Estimated by a model fitted to DFT

With ML-estimated r²SCAN+rVV10, we obtain for Pt5Se4 (001) grown on SrTiO3 (100) (remark: this method failed a lab check: work of separation) a work of separation of 0.78 J/m2. With ML-estimated r²SCAN+rVV10, we obtain for TiIr3 (100) grown on Cu2CdSnS4 (001) (remark: this method failed a lab check: work of separation) a work of separation of 2.78 J/m2. With ML-estimated r²SCAN+rVV10, we obtain for cubic TaN (100) grown on Rh (100) a work of separation of 4.66 J/m2. Calculations on Ta2C (01-11) grown on TaS2 (0001) with ML-estimated r²SCAN+rVV10 yield a work of separation of 2.22 J/m2. With ML-estimated r²SCAN+rVV10, we obtain for Ir2Si (001) grown on KErTe2 (10-14) (remark: this method failed a lab check: work of separation) a work of separation of 1.4 J/m2. Calculations on Fm-3m ZrN(100) on Fm-3m K2SnCl6(100) with ML-estimated r²SCAN+rVV10 (remark: this method failed a lab check: work of separation) yield a work of separation of 0.44 J/m2. With ML-estimated r²SCAN+rVV10, we obtain for TaGe2 (0001) grown on Si2CN4 (100) (remark: this method failed a lab check: work of separation) a work of separation of 1.69 J/m2. With ML-estimated r²SCAN+rVV10, we obtain for TaB2 (10-11) grown on SrCaSi (001) (remark: this method failed a lab check: work of separation) a work of separation of 1.82 J/m2. With ML-estimated r²SCAN+rVV10, we obtain for I41md TaAs(103) on I4/mcm Mo5Si3(100) a work of separation of 3.17 J/m2. With ML-estimated r²SCAN+rVV10, we obtain for NiMnSb (100) grown on SiC2N4 (100) (remark: this method failed a lab check: work of separation) a work of separation of 1.21 J/m2. With ML-estimated r²SCAN+rVV10, we obtain for Rh (111) grown on Ir3Si (101) a work of separation of 5.05 J/m2. Calculations on Sr(001) on GaPO4(01−12) (berlinite structure) with ML-estimated r²SCAN+rVV10 (remark: this method failed a lab check: a work of adhesion's change between two substrates) yield a work of separation of 2.19 J/m2.